ML-r2SCAN+rVV10 with HSE06 band edges gives RuO2 (110)/single-layer PbI2 (remark: this method failed a lab check) a Schottky barrier Φ_n of 1.17 eV. ML-r2SCAN+rVV10 with HSE06 band edges predicts that Ga (010)/single-layer GaSe (remark: this method failed a lab check) has a Schottky barrier Φ_n of 1.03 eV. ML-r2SCAN+rVV10 with HSE06 band edges gives Ti (0001)/single-layer phosphorene (remark: this method failed a lab check) a Schottky barrier Φ_n of 0.84 eV. ML-r2SCAN+rVV10 with HSE06 band edges predicts that Ti2CCl2/single-layer WSSe (S side down) (remark: this method failed a lab check) has a Schottky barrier Φ_n of 0.72 eV. ML-r2SCAN+rVV10 with HSE06 band edges gives monolayer MoSe2 on RuO2(110) (remark: this method failed a lab check) a Schottky barrier Φ_n of 1.40 eV. ML-r2SCAN+rVV10 with HSE06 band edges predicts that PtTe/single-layer arsenene (remark: this method failed a lab check) has a Schottky barrier Φ_n of 1.10 eV. ML-r2SCAN+rVV10 with HSE06 band edges predicts that Os (10-10)/single-layer PtSe2 (remark: this method failed a lab check) has a Schottky barrier Φ_n of 1.30 eV. ML-r2SCAN+rVV10 with HSE06 band edges predicts that Bi (0001)/single-layer Bi2Te3 (remark: this method failed a lab check) has a Schottky barrier Φ_n of -0.73 eV. ML-r2SCAN+rVV10 with HSE06 band edges predicts that Cr (100)/single-layer ZrS2 (remark: this method failed a lab check) has a Schottky barrier Φ_n of 0.74 eV. ML-r2SCAN+rVV10 with HSE06 band edges predicts that monolayer WSSe (S side down) on Sb(01-12) (remark: this method failed a lab check) has a Schottky barrier Φ_n of 0.38 eV. ML-r2SCAN+rVV10 with HSE06 band edges gives monolayer ZrNCl on W(111) (remark: this method failed a lab check) a Schottky barrier Φ_n of -0.07 eV. ML-r2SCAN+rVV10 with HSE06 band edges predicts that Sb (01-12)/single-layer Bi2Te3 (remark: this method failed a lab check) has a Schottky barrier Φ_n of -0.62 eV. ML-r2SCAN+rVV10 with HSE06 band edges predicts that monolayer SnS on Cr(110) (remark: this method failed a lab check) has a Schottky barrier Φ_n of 0.96 eV. ML-r2SCAN+rVV10 with HSE06 band edges gives monolayer GeSe on Mo(110) (remark: this method failed a lab check) a Schottky barrier Φ_n of 0.96 eV. ML-r2SCAN+rVV10 with HSE06 band edges predicts that monolayer GaTe on Ga(010) (remark: this method failed a lab check) has a Schottky barrier Φ_n of 0.66 eV. ML-r2SCAN+rVV10 with HSE06 band edges predicts that HfTe2/single-layer PdS2 (remark: this method failed a lab check) has a Schottky barrier Φ_n of 0.87 eV. ML-r2SCAN+rVV10 with HSE06 band edges predicts that monolayer GaSe on TaS2 (remark: this method failed a lab check) has a Schottky barrier Φ_n of 2.45 eV. ML-r2SCAN+rVV10 with HSE06 band edges gives monolayer PdS2 on TiN(100) (remark: this method failed a lab check) a Schottky barrier Φ_n of 0.55 eV. ML-r2SCAN+rVV10 with HSE06 band edges predicts that monolayer ZrS3 on Mg(10-10) (remark: this method failed a lab check) has a Schottky barrier Φ_n of 0.05 eV. ML-r2SCAN+rVV10 with HSE06 band edges gives Au (110)/single-layer MoSSe (S side down) (remark: this method failed a lab check) a Schottky barrier Φ_n of 0.38 eV. ML-r2SCAN+rVV10 with HSE06 band edges gives RuAl (110)/single-layer MoSi2N4 (remark: this method failed a lab check) a Schottky barrier Φ_n of 0.62 eV. ML-r2SCAN+rVV10 with HSE06 band edges gives monolayer SnSe on ZrSiSe (remark: this method failed a lab check) a Schottky barrier Φ_n of 1.40 eV. ML-r2SCAN+rVV10 with HSE06 band edges predicts that In (101)/single-layer SnSe2 (remark: this method failed a lab check) has a Schottky barrier Φ_n of 0.03 eV. ML-r2SCAN+rVV10 with HSE06 band edges predicts that Cd (10-10)/single-layer GeSe (remark: this method failed a lab check) has a Schottky barrier Φ_n of 0.76 eV. ML-r2SCAN+rVV10 with HSE06 band edges predicts that VN (100)/single-layer PtSe2 (remark: this method failed a lab check) has a Schottky barrier Φ_n of 0.52 eV. ML-r2SCAN+rVV10 with HSE06 band edges gives TaSe2/single-layer WSi2N4 (remark: this method failed a lab check) a Schottky barrier Φ_n of 2.33 eV. ML-r2SCAN+rVV10 with HSE06 band edges gives PtTe2/single-layer MoS2 (remark: this method failed a lab check) a Schottky barrier Φ_n of 0.35 eV. ML-r2SCAN+rVV10 with HSE06 band edges predicts that As (01-12)/single-layer HfS2 (remark: this method failed a lab check) has a Schottky barrier Φ_n of 0.25 eV. ML-r2SCAN+rVV10 with HSE06 band edges predicts that Ir (100)/single-layer WSSe (Se side down) (remark: this method failed a lab check) has a Schottky barrier Φ_n of 1.12 eV. ML-r2SCAN+rVV10 with HSE06 band edges predicts that TaC (100)/single-layer Sb2Te3 (remark: this method failed a lab check) has a Schottky barrier Φ_n of -0.39 eV. ML-r2SCAN+rVV10 with HSE06 band edges gives monolayer phosphorene on Pd(111) (remark: this method failed a lab check) a Schottky barrier Φ_n of 0.50 eV. ML-r2SCAN+rVV10 with HSE06 band edges predicts that monolayer MoSi2N4 on TiC(100) (remark: this method failed a lab check) has a Schottky barrier Φ_n of 0.77 eV.